Values estimated by a neural network for materials that may not exist (not simulated directly):

## Mn2V3U(PO4)6 in P1
ML-r2SCAN+U results
predicted band gap: 0.67 eV

## IrAuSn2Bi4 in P6/mmm
ML-r2SCAN+rVV10 results
predicted band gap: 0.00 eV

## Y9MgZn8Cd3Pd3 in P63/mmc
ML-r2SCAN results
predicted band gap: 0.00 eV

## Sc2GaBi3O9 in P21/c
ML-r2SCAN results
predicted band gap: 3.15 eV

## Rh2Si3Bi in P1
ML-r2SCAN results
predicted band gap: 0.00 eV

## Co12Si5Sb15Ir8 in Imm2
ML-r2SCAN results
predicted band gap: 0.00 eV

## Hf15SnO32 in Im-3m
ML-r2SCAN results
predicted band gap: 3.55 eV

## Lu2Tl2Pd4S9 in Cm
ML-r2SCAN+D4 results
predicted band gap: 0.56 eV

## Ag2Mg2F7 in P4/mbm
ML-r2SCAN results
predicted band gap: 0.00 eV

## V3Zn14In7Co7Rh7 in P21
ML-r2SCAN results
predicted band gap: 0.00 eV

## Er6ZnPt2 in P-62m
ML-r2SCAN results
remark: 4f levels left out
predicted band gap: 0.00 eV

## Ca3Ni3Pt in C2/m
ML-r2SCAN results
predicted band gap: 0.00 eV

## CdZnAsCl in Pna21
ML-r2SCAN+rVV10 results
predicted band gap: 1.56 eV

## CuNbO3(CO2) in P21
ML-r2SCAN+rVV10 results
predicted band gap: 1.03 eV

## Nd2YSrO5Cl in P21/c
ML-r2SCAN+rVV10 results
remark: 4f levels left out
predicted band gap: 4.36 eV

## TaFe4Zn in F-43m
ML-r2SCAN results
predicted band gap: 0.00 eV